Predictions of a model fitted to DFT for possibly hypothetical materials (not calculations).

Calculations on glassy GeSbSe (atomic ratio Ge:Sb:Se = 34:36:30) with ML-r2SCAN meta-GGA (remark: a learned potential made the glass) yield a static dielectric constant of 29.3.
With ML-r2SCAN meta-GGA, we obtain for amorphous Si45S30Se25 (remark: a learned potential made the glass) a static dielectric constant of 6.53.
Calculations on glassy GeSiBSe (atomic ratio Ge:Si:B:Se = 31:16:40:13) with ML-r2SCAN meta-GGA (remark: a learned potential made the glass) yield a static dielectric constant of 17.6.
Calculations on glassy BiTeSe (atomic ratio Bi:Te:Se = 18:67:15) with ML-r2SCAN meta-GGA (remark: a learned potential made the glass) yield a static dielectric constant of 36.4.
With ML-r2SCAN meta-GGA, we obtain for glassy NbCuO (atomic ratio Nb:Cu:O = 61:28:11, 2.589 g/cm3) (remark: a learned potential made the glass) a static dielectric constant of 18.2.
Calculations on glassy Hf23.2Zn7.4Sc6.3O63.2 with ML-r2SCAN meta-GGA (remark: a learned potential made the glass) yield a static dielectric constant of 18.9.
With ML-r2SCAN meta-GGA, we obtain for Lu2O3–HfO2–Al2O3 glass (32.6 mol% Lu2O3, 61.1 mol% HfO2, 6.2 mol% Al2O3) (remark: a learned potential made the glass) a static dielectric constant of 16.3.
Calculations on glassy Hf19.6Zr10.3In2.7Zn1.7O65.6 with ML-r2SCAN meta-GGA (remark: a learned potential made the glass) yield a static dielectric constant of 20.3.
Calculations on WO3–In2O3–SiO2 glass (87 mol% WO3, 8.7 mol% In2O3, 4.3 mol% SiO2) with ML-r2SCAN meta-GGA (remark: a learned potential made the glass) yield a static dielectric constant of 10.3.
With ML-r2SCAN meta-GGA, we obtain for amorphous Al81Ca15B4 oxide (remark: a learned potential made the glass) a static dielectric constant of 8.8.
Calculations on glassy GaGeAsSe (atomic ratio Ga:Ge:As:Se = 3:9:11:77) with ML-r2SCAN meta-GGA (remark: a learned potential made the glass) yield a static dielectric constant of 9.2.
With ML-r2SCAN meta-GGA, we obtain for glassy Pb24.7Bi16.2Ga4O55.1 (remark: a learned potential made the glass) a static dielectric constant of 20.2.
With ML-r2SCAN meta-GGA, we obtain for amorphous In58Hf42 oxynitride with 50% N (remark: a learned potential made the glass) a static dielectric constant of 22.3.
Calculations on amorphous Al39Ge30La23In8 oxide with ML-r2SCAN meta-GGA (remark: a learned potential made the glass) yield a static dielectric constant of 12.5.
Calculations on glassy AgAsSeS (atomic ratio Ag:As:Se:S = 18:43:11:28) with ML-r2SCAN meta-GGA (remark: a learned potential made the glass) yield a static dielectric constant of 17.8.
Calculations on amorphous Si56H38Fe6 at 1.900 g/cm³ with ML-r2SCAN meta-GGA (remark: a learned potential made the glass) yield a static dielectric constant of 11.1.
Calculations on amorphous Ba36Zr34La24B6 oxynitride with 51% N with ML-r2SCAN meta-GGA (remark: a learned potential made the glass) yield a static dielectric constant of 21.1.
Calculations on glassy InPTe (atomic ratio In:P:Te = 38:22:40) with ML-r2SCAN meta-GGA (remark: a learned potential made the glass) yield a static dielectric constant of 21.4.
Calculations on amorphous Mg65Ge35 oxide with ML-r2SCAN meta-GGA (remark: a learned potential made the glass) yield a static dielectric constant of 9.9.
Calculations on amorphous Al70Co26Si4 oxide with ML-r2SCAN meta-GGA (remark: a learned potential made the glass) yield a static dielectric constant of 9.6.
With ML-r2SCAN meta-GGA, we obtain for glassy In18.7Sn12.7Ga6O62.5 (remark: a learned potential made the glass) a static dielectric constant of 15.1.
Calculations on glassy P23La14.7O27.4N34.9 with ML-r2SCAN meta-GGA (remark: a learned potential made the glass) yield a static dielectric constant of 15.2.
Calculations on glassy GeSbSeS (atomic ratio Ge:Sb:Se:S = 35:26:17:22) with ML-r2SCAN meta-GGA (remark: a learned potential made the glass) yield a static dielectric constant of 23.3.
With ML-r2SCAN meta-GGA, we obtain for glassy BiInTeSe (atomic ratio Bi:In:Te:Se = 32:31:12:25) (remark: a learned potential made the glass) a static dielectric constant of 33.5.